These calculated values have been blurred a little, so none is exact

Q: What does approximate HSE06 give for Ba on Hf's site next to interstitial Li in monoclinic HfO2 (remark: the host may rearrange around Ba_Hf–Li_i(+1); the host may rearrange around Ba_Hf(0))?
A: The energy gain upon Ba_Hf(0) + Li_i(+1) → Ba_Hf–Li_i(+1) is -0.17 eV.